# Neural-network predictions (not first-principles results)

1L MoSe₂/Fe (110) by ML-r2SCAN+rVV10 → rigid work of separation 1.38 J/m²
1L PdSe₂/RuAl (110) by ML-r2SCAN+rVV10 → rigid work of separation 3.59 J/m²
1L ZrNCl/Cu (111) by ML-r2SCAN+rVV10 → rigid work of separation 0.37 J/m²
1L SnS₂/ZrC (100) by ML-r2SCAN+rVV10 → rigid work of separation 0.92 J/m²